Learned estimates of DFT results for materials that may not exist (not first-principles results):

compound  symmetry  functional  remark  highest-frequency Γ mode without LO–TO splitting [cm-1]
Ba2SnO4  I4/mmm  ML-r2SCAN0  without LO-TO splitting  617
Co2F5  P-1  ML-r2SCAN+U  without LO-TO splitting  582
SrMgB2O5  P1  ML-r2SCAN+U  without LO-TO splitting  1455
TlFeF4  C2/c  ML-r2SCAN+U  without LO-TO splitting  557
BaCuScTe3  Cmcm  ML-r2SCAN+rVV10  without LO-TO splitting  212
Cs2S2  P-1  ML-r2SCAN meta-GGA  without LO-TO splitting  488
Ca4TiO5  I-4  ML-r2SCAN meta-GGA  without LO-TO splitting  537
K3Li2Au5F20  I4/mcm  ML-r2SCAN meta-GGA  without LO-TO splitting  632
Cu2Tc3Nb2O12  P21/c  ML-HSE06 hybrid DFT  without LO-TO splitting  818
BaMoOBr4  Pbcm  ML-r2SCAN+U  without LO-TO splitting  714
La2Ag2O2TeSe  P4mm  ML-r2SCAN meta-GGA  without LO-TO splitting  414
Li6O2(O2)  P3112  ML-r2SCAN meta-GGA  without LO-TO splitting  761
AlCr5Se8  F-43m  ML-r2SCAN+rVV10  without LO-TO splitting  328
LiOH·H2O  Pbca  ML-r2SCAN+rVV10  without LO-TO splitting  3737
CaZnO2  Cmmm  ML-r2SCAN meta-GGA  without LO-TO splitting  616
Zr3Ni  P4/mmm  ML-r2SCAN meta-GGA  without LO-TO splitting  203
GeV2O6  C2/m  ML-r2SCAN+U  without LO-TO splitting  820
AgIn5Te8  P21/c  ML-r2SCAN meta-GGA  without LO-TO splitting  185
Al5CoCu2NiO4F8  P4mm  ML-r2SCAN meta-GGA  without LO-TO splitting  783
K2Zn13S14  P-4m2  ML-r2SCAN meta-GGA  without LO-TO splitting  365
La2CdAg2GeO7  P21/m  ML-r2SCAN meta-GGA  without LO-TO splitting  738
Li2IrF6  P42/mnm  ML-r2SCAN meta-GGA  without LO-TO splitting  653
Sr2AgF8  Immm  ML-r2SCAN meta-GGA  without LO-TO splitting  565
C8H13ClN2O4Pd  P21/m  ML-r2SCAN+rVV10  without LO-TO splitting  3427